Machine-learning estimates, not calculations

## Au(111) deposited on B-terminated CuAl2-structured Mo2B(001)
estimated r²SCAN+rVV10 results
remark: this method has passed no lab check, and failed one on pairs that react
work of separation: 2.79 J m⁻²

## P21/m TaSe3(001) on Pm-3m MgAg(110)
estimated r²SCAN+rVV10 results
work of separation: 1.2 J m⁻²

## Ga(010) deposited on B-terminated aluminium diboride-structured HfB2(0001)
estimated r²SCAN+rVV10 results
remark: this method has passed no lab check, and failed one on pairs that react
work of separation: 2.99 J m⁻²

## Pm-3m HfRu(100) on F-43m AlSb(110)
estimated r²SCAN+rVV10 results
remark: this method failed a lab check: work of separation
work of separation: 3.4 J m⁻²

## cubic PbSe(100)/rhombohedral KLaTe2(10-14) stack
estimated r²SCAN+rVV10 results
work of separation: 0.46 J m⁻²

## cubic ScAs(100)/cubic GaAs(110) stack
estimated r²SCAN+rVV10 results
remark: this method failed a lab check: work of separation
work of separation: 0.85 J m⁻²

## orthorhombic AlO2H(100)/rhombohedral LaAlO3(11-20) stack
estimated r²SCAN+rVV10 results
work of separation: 1.33 J m⁻²

## C2/m AlNbO4(110) on Fm-3m SrSe(100)
estimated r²SCAN+rVV10 results
work of separation: 0.66 J m⁻²

## Fm-3m Al(111) on Fm-3m HoN(100)
estimated r²SCAN+rVV10 results
remark: this method failed a lab check: work of separation
work of separation: 1.53 J m⁻²

## Ir(001) deposited on B-terminated CuAl2-structured Mo2B(001)
estimated r²SCAN+rVV10 results
remark: this method has passed no lab check, and failed one on pairs that react
work of separation: 5.52 J m⁻²

## trigonal Ag2F(01-11)/cubic MgPd(110) stack
estimated r²SCAN+rVV10 results
work of separation: 2.14 J m⁻²

## double perovskite Ca3WO6(001)/cubic KNiF3(100) stack
estimated r²SCAN+rVV10 results
work of separation: 2.08 J m⁻²

## tetragonal NbRu(101)/hexagonal LiPd(10-10) stack
estimated r²SCAN+rVV10 results
work of separation: 3.79 J m⁻²

## monoclinic Nb2Se(100)/cubic Mo3Ge(111) stack
estimated r²SCAN+rVV10 results
work of separation: 2.82 J m⁻²

## CuPd(110) deposited on TiSi2(111) (C54 type)
estimated r²SCAN+rVV10 results
remark: this method has passed no lab check, and failed one on pairs that react
work of separation: 3.35 J m⁻²

## face-centered cubic Rh(110)/orthorhombic Ag2O3(010) stack
estimated r²SCAN+rVV10 results
remark: this method failed a lab check: work of separation
work of separation: 4.28 J m⁻²